At the ML-r2SCAN+U level, Sm3Mg3Ti2W3O15 (P4/mmm, tetragonal) (remark: 4f levels left out) shows a predicted bandgap energy of 0.86 eV. According to ML-r2SCAN with HSE06 band edges, the Lu5Si3/diamond(100) interface (remark: this method failed a lab check) has an n-SBH of 4.20 eV. At the ML-HSE06 level, Ta on Ti's site in Sm2Ti2O5S2 (I4/mmm) (remark: further charges may be stable; 4f levels left out) shows a trap level E_t − E_v (0/+1) of 2.01 eV. According to ML-r2SCAN, the (010) surface of NaH2MnO3 (Pna21) has a surface energy per unit area of 0.46 J/m2.